Rough figures, taken from calculations and perturbed at random.

Result for the Ge-site C impurity in the amorphous overlayer of the Ti₀.₅₀(Si,Ge)0.50/Si₀.₅Ge₀.₅ contact (wide sample #3, site #17, neighbors Ti ×5, Ge ×1, Si ×3), approximate r²SCAN (VASP, relaxed, force limit: 0.01) level, shift of the electron barrier: about -0.07 eV.
For reference, the approximate HSE06 hybrid DFT binding energy (positive if they attract) (Fermi level at the conduction band's bottom) for a Sn_Si-C_Si pair in low quartz (SiO₂) (remark: the host may rearrange around C_Si–Sn_Si(-2); some electrons of C_Si(-2) may be the host's own; the host may rearrange around C_Si(-2)) is 2.1 eV.
As for the In₀.₁₂₅Ga₀.₈₇₅As/In₀.₃₇₅Ga₀.₆₂₅P heterojunction, coherently strained to (001)-oriented AlAs₀.₅₆₂₅P₀.₄₃₇₅, the electron barrier from the first layer into the second with approximate HSE06 with spin–orbit coupling comes out at about 0.4 eV.
The value we adopt for the approximate r2SCAN meta-GGA segregation energy (from the interior of InP) of Be_Ga or Be_In at the In₀.₅Ga₀.₅As/InP(001) interface (0.72×10¹⁴ per cm²) is about -0.19 eV.
The approximate HSE06 hybrid DFT prediction for the metastable transition level below conduction band (+2/+1) of a La_Zr-Ca_Zr pair in m-ZrO₂ (remark: the host may rearrange around Ca_Zr–La_Zr(+2)) is about 4.23 eV.
Approximate r2SCAN meta-GGA puts the valence band offset (Al0.25Ga0.75As less GaAs) for the interface of Al0.25Ga0.75As on GaAs(001) at about -0.08 eV.
[approximate HSE06 hybrid DFT] The transition level below conduction band (+1/0) for a N_O-B_Si pair in Si₂N₂O (Cmc2₁) is about 5.5 eV.
For the work of separation for normal spinel MgIn₂S₄ (100) on hexagonal GaN (112̄0), the approximate r²SCAN+rVV10 value is about 1.09 J/m².
The approximate HSE06 with spin–orbit coupling electron barrier from the first layer into the second for the Hg₀.₅Cd₀.₅S₀.₈₁₂₅Te₀.₁₈₇₅/InAs heterojunction, coherently strained to (110)-oriented InAs (remark: this method failed a lab check: barrier for electrons) is about -0.1 eV.
With exchange and correlation described by approximate PBE0, the binding energy (positive if they attract) (P_Si(+1) + v_Zr(-4) → P_Si–v_Zr(-3)) for P on Si's site next to a vacancy of Zr in ZrSiO4 (I41/amd) (remark: P_Si–v_Zr can rearrange into a lower defect; v_Zr(-4) may not be converged) is 1.14 eV.
Approximate r2SCAN meta-GGA | Cu as an interstitial at the interface of GaAs on Ge(001) (0.78×10¹⁴ per cm²) (remark: another sort of site lies lower) | segregation energy (from the interior of GaAs) | -0.33 eV
Applied to Nb in Au at 500 K, approximate r2SCAN meta-GGA gives the free energy of segregation to grain boundaries as -0.3 eV.
